Calculated results with some random noise added

Formula, Case, Method, Remark, Result
beta-SiC, complex of a single C atom replacing Si and a single Si vacancy at nearest-neighbour separation, approximate HSE06, C_Si–v_Si can rearrange into a lower defect; v_Si can rearrange into a lower defect, binding energy (positive if they attract) (C_Si(0) + v_Si(-1) → C_Si–v_Si(-1)) 0.45 eV
fcc Ag, C_i, approximate r2SCAN, -, migration barrier (in all three dimensions) 0.7 eV